Estimates for ideal, clean interfaces

[ML-predicted r2SCAN+rVV10] P2_13 RuGe(110) with a Fd-3m Ge(110) overlayer: work of separation per unit area = 2.31 J/m^2
[ML-predicted r2SCAN+rVV10] Cmcm ZrGe2(021) with a Pnnm PtGe2(010) overlayer: work of separation per unit area = 1.71 J/m^2
[ML-predicted r2SCAN+rVV10] P2_12_12_1 As2O5(100) with a Pm-3m LaPd3(100) overlayer (remark: this method failed a lab check: work of separation): work of separation per unit area = 3.52 J/m^2
[ML-predicted r2SCAN+rVV10] Ti(0001) deposited on β-NaFeO2-type LiGaO2(010) (remark: this method failed a lab check: a work of adhesion's change between two substrates): interface separation energy = 3.67 J/m^2